A machine-learned model estimated all of the following values to approximate the stated functional; they are not calculations or measurements. Some random noise has been added.

Our ML-r2SCAN+rVV10 estimate of the work of separation after relaxation for Ir(001) deposited over a sheet density of 4.5e14 H atoms per cm² on Ta3N5(011) (remark: this method failed its lab check) is about 2.3 J/m2.
Here the relaxed work of adhesion for the Au(111)/TiO2-terminated SrTiO3(001) interface after the addition of H at an areal density of 13.2 nm^-2 (remark: this method failed a lab check: a work of adhesion's change between two substrates) is given by ML-r2SCAN+rVV10 as 0.7 J/m2.
ML-r2SCAN+rVV10 relaxed film-substrate work of separation for an interface holding F at 0.86 monolayer coverage between Nb(110) and HfSi(210) (remark: this method has passed no lab check, and failed one on pairs that react): 0.9 J/m2.
Note that the ML-r²SCAN work of separation after relaxation for Cu(111) deposited over B at a coverage of 0.20 ML on β-gallia-type Ga2O3(010) (remark: not checked against measurements) is about 1.54 J/m2.
The work of separation obtained with ML-r2SCAN+rVV10 for a layer of Ga(010) on a substrate of TiSi(001) with a sheet density of 1.1e15 B atoms per cm² sandwiched between them (remark: this method has passed no lab check, and failed one on pairs that react) is 2.0 J/m2.
The entry for In(101) deposited over F at 0.85 monolayer coverage on Ta-terminated Ta2N(0001) (remark: this method has passed no lab check, and failed one on pairs that react) records the ML-r2SCAN+rVV10 relaxed separation work (lower of the values for leaving the impurity on the film or on the substrate) as about 0.9 J/m2.
The ML-r²SCAN data give the relaxed work of adhesion for Bi(0001) bonded to TaN-terminated tungsten carbide-type TaN(10-11) with 2.0 atoms of Mg per square nanometre in between (remark: not checked against measurements) as about 1.1 J/m2.
The ML-r2SCAN+rVV10 number for the relaxed separation work of β-silicon nitride-type Si3N4(0001) coated with Re(0001), with a sheet density of 1.0e15 Si atoms per cm² at the boundary (remark: this method failed its lab check) is 2.98 J/m2.
